Approximate values: calculated results with some random noise added.

The electron barrier obtained with approximate r2SCAN with HSE06 band edges for Hf2Si on Si(001), with segregated Mo (remark: this method failed its lab check) is 0.17 eV.
The approximate r2SCAN with HSE06 band edges electron barrier for the PdSi/Si(001) contact, with interfacial Au (remark: this method failed its lab check) is 1.32 eV.
Evaluating the electron barrier for P42/mnm IrO2(110) on R-3 In6WO12(12-3-1) (remark: this method failed a lab check: a barrier's change between two metals on one substrate) with approximate r2SCAN+rVV10 with HSE06 band edges gives about 0.7 eV.
System: 1L-MoSi2N4/Au(110) (remark: this method failed a lab check: a barrier's change between two contacts, against spectra); functional: approximate r2SCAN+rVV10 with HSE06 band edges; electron barrier: about 0.11 eV.
For the electron barrier for V3Rh on BeTe(001) (remark: this method failed its lab check), the approximate r2SCAN with HSE06 band edges value is 2.5 eV.
Next is monolayer ZrSe2 on Zn(10-10) (remark: this method failed a lab check: a barrier's change between two contacts, against spectra), where approximate r2SCAN+rVV10 with HSE06 band edges puts the electron barrier at 0.00 eV.
Approximate r2SCAN+rVV10 with HSE06 band edges predicts the electron barrier for the Ta(110)–Sc2O3(110) interface to be about 1.58 eV.
With approximate r2SCAN+rVV10 with HSE06 band edges, the electron barrier for 1L-antimonene/Co(0001) (remark: this method failed a lab check: a barrier's change between two contacts, against spectra) is 0.6 eV.
